Surrogate-model predictions (not first-principles results):

Task: estimate the ML-r2SCAN result for SrTeO3 [I222] (at 300 K).
Answer: coherence contribution to lattice thermal conductivity in percent 27

Task: estimate the ML-r2SCAN result for monoclinic La₂HgC₂ [C2/c, monoclinic].
Answer: DOS at the Fermi level 0.41 per eV per atom

Q: What does ML-r2SCAN give for monoclinic AlNbO₄ (401̄) [Cm, monoclinic]?
A: The estimated forbidden gap width at the crystal surface is 3.1 eV.

Task: estimate the ML-r²SCAN+rVV10 result for triclinic Si₂BrO₄F₂ [P1̄, triclinic].
Answer: m*_DOS,h 9 m₀

Q: What does ML-r²SCAN+rVV10 give for Y2Zn4SbAsSe4 [P-31m]?
A: The D_calc is 5.5 g cm⁻³.

Q: What does ML-r2SCAN give for monoclinic Bi₂SbTe₂AsS₁₂ [P2, monoclinic]?
A: The hole effective mass along c is 2.0 m₀.

Q: What does ML-r2SCAN give for monoclinic CeCoOSe₂ [C2/m, monoclinic]?
A: The K is 77 GPa.

Task: estimate the ML-r2SCAN result for monoclinic GaWN₃ (010) [Cc, monoclinic] (from the bulk band edges).
Answer: conduction band minimum below the vacuum level 3.9 eV